Estimates, from a fitted model

Each compound, then its ML-estimated bandgap [eV]
BaPF7: 10.10
RbBaB5O9: 4.28
Cs0.49Rb0.51GeI3: 1.63
NaH3(SO3)2: 6.66
Pr3SbO7: 4.28
CoSiN2: 2.24
Bi2S0.45Se2.55 (#166): 0.35
Al0.34Ga0.66As: 1.88
K2InAgBr6: 2.59
Al3BiAu4O12: 2.28
Ba4Pb2O9F2: 2.57
P2Pb3Se8: 1.63
Na2In2S3O: 2.91
Te0.7Se0.3: 0.71
Al0.88B0.12N: 5.83
PtP1.2Sb0.8S6: 1.54
BaGdAgSe3: 2.10
BaAg2SiS4: 2.40
EuAs0.08P0.92O4: 3.25
Tb4GdFe3B4O18: 2.63
Hg0.5Pb0.5Br2: 3.32
CuSbPbS1.15Se1.85: 0.99
Sr0.97Ba0.03LiAl3Se6: 3.46
KSiTaS5: 1.98